| Formula | Method | Remark | Effective work function [eV] |
|---|---|---|---|
| V3Cr/HfO2 gate stack | ML-r²SCAN | a learned potential made the glass; this method failed a lab check | 3.76 |
| largely disordered Pd3Ni on amorphous ZrO2 with 4.5 O/nm² between them | ML-r²SCAN | a learned potential made the glass; this method failed a lab check | 5.61 |
| CoPb/Al2O3 gate stack, with 7 O/nm² at the interface | ML-r²SCAN | a learned potential made the glass; this method failed a lab check | 4.95 |
| Be3Mo/HfO2 gate stack | ML-r²SCAN | a learned potential made the glass; this method failed a lab check | 3.66 |
| crystalline Zr3IrC4/ZrO2 gate stack, with 4.5 O/nm² at the interface | ML-r²SCAN | a learned potential made the glass; this method failed a lab check | 3.67 |
| AgIn/Al2O3 gate stack, with 4.5 O/nm² at the interface | ML-r²SCAN | a learned potential made the glass; this method failed a lab check | 5.08 |
| Tl3In/HfO2 gate stack, with 7 O/nm² at the interface | ML-r²SCAN | a learned potential made the glass; this method failed a lab check | 5.06 |
| ScW on amorphous Al2O3 with 7 O/nm² between them | ML-r²SCAN | a learned potential made the glass; this method failed a lab check | 3.25 |
| crystalline Ti3AlN4/HfO2 gate stack, with 2 O/nm² at the interface | ML-r²SCAN | a learned potential made the glass; this method failed a lab check | 4.15 |
| crystalline TiCuC2/HfO2 gate stack | ML-r²SCAN | a learned potential made the glass; this method failed a lab check | 4.12 |
| largely disordered Pb3Ti/HfO2 gate stack | ML-r²SCAN | a learned potential made the glass; this method failed a lab check | 3.83 |
| NbSi on amorphous HfO2 | ML-r²SCAN | a learned potential made the glass; this method failed a lab check | 3.94 |